Surrogate-model predictions

Formula; Method; Remark; Work of separation [J/m^2]
Pm-3n V3Sn(111) on R-3m Ge4As2Te7(0001); ML-estimated r2SCAN+rVV10; this method failed a lab check: work of separation; 2.53
Ni₃P(110) (I4̄)/LaZn₅(101̄0) (P6/mmm); ML-estimated r2SCAN+rVV10; -; 2.62
SrCl₂(110) (Fm3̄m)/CsCl(110) (Pm3̄m); ML-estimated r2SCAN+rVV10; -; 0.44
Co(0001) (P6₃/mmc)/Ti₃O(101̄1) (P3̄1c); ML-estimated r2SCAN+rVV10; -; 4.1
HoHg(100) (Pm3̄m)/V₂O₅(001) (P2₁/m); ML-estimated r2SCAN+rVV10; this method failed a lab check: work of separation; 4.43
MnGa(001) (P4/mmm)/Re(101̄0) (P6₃/mmc); ML-estimated r2SCAN+rVV10; -; 4.61
Cu₃Au(100) (Pm3̄m)/Ti₂InN(0001) (P6₃/mmc); ML-estimated r2SCAN+rVV10; -; 4.55
NbB₂(101̄1) (P6/mmm)/YNi₂(111) (Fd3̄m); ML-estimated r2SCAN+rVV10; -; 3.39
Im-3m Na(110) on I-42d MgSiAs2(101); ML-estimated r2SCAN+rVV10; this method failed a lab check: work of separation; 1.13
ZrSi₂(001) (Cmcm)/Ni₂Si(001) (Pnma); ML-estimated r2SCAN+rVV10; -; 3.76
Pm-3m PrMg(110) on Cmcm YGe(111); ML-estimated r2SCAN+rVV10; -; 1.74
I41/amd Zr9S2(001) on Pm-3n Cr3Si(100); ML-estimated r2SCAN+rVV10; -; 4.11
FeNi₃(100) (Pm3̄m)/Ti₅Si₃(101̄0) (P6₃/mcm); ML-estimated r2SCAN+rVV10; -; 5.35
Pm-3m ScAl3(110) on P-421c Pd4Se(100); ML-estimated r2SCAN+rVV10; -; 4.42
TaSi₂(0001) (P6₄22)/W(110) (Im3̄m); ML-estimated r2SCAN+rVV10; -; 5.11
P4mm PbTiO3(100) on Pnnm Bi2O2S(110); ML-estimated r2SCAN+rVV10; -; 0.99
GaP(110) (F4̄3m)/AlInN₂(100) (Pmc2₁) [wurtzite (11-20)]; ML-estimated r2SCAN+rVV10; -; 1.13
CoSi₂(111) (Fm3̄m)/BaMg₂Bi₂(0001) (P3̄m1); ML-estimated r2SCAN+rVV10; this method failed a lab check: work of separation; 1.24
P41212 SiO2(100) on P213 RuGe(110); ML-estimated r2SCAN+rVV10; -; 2.04
PtSi(101) (Pnma)/AgYTe₂(101) (P4̄2₁m); ML-estimated r2SCAN+rVV10; this method failed a lab check: work of separation; 1.44
Cr₃Si(110) (Pm3̄n)/SrSn(111) (Cmcm); ML-estimated r2SCAN+rVV10; -; 2.33
Ti₅Se₄(110) (I4/m)/ScGe₂(010) (Cmcm); ML-estimated r2SCAN+rVV10; -; 1.34
Mo(110) (Im3̄m)/BiAlO₃(112̄0) (R3c); ML-estimated r2SCAN+rVV10; this method failed a lab check: work of separation; 3.34
HfTe₂(0001) (P3̄m1)/Y₂Si₂O₇(110) (C2/m); ML-estimated r2SCAN+rVV10; this method failed a lab check: work of separation; 0.41